Learned estimates of DFT results for materials that may not exist (not calculations):

| Compound | Space group | Method | Result |
|---|---|---|---|
| Be impurity in Cu at T = 400 K | - | ML-r2SCAN | free energy of segregation to grain boundaries -0.41 eV |
| BaMn3Bi4S10 | Pmm2, no. 25 | ML-r2SCAN | electronic permittivity 9.6 |